Estimated by a model fitted to DFT

Calculations on La on Hf's site next to interstitial Hf in monoclinic HfO2 (P21/c) with ML-predicted HSE06 yield a complex binding energy for La_Hf¹⁻ + Hfᵢ¹⁻ ⇌ (La_Hf–Hfᵢ)²⁻ (> 0 is attractive) of 0.3 eV.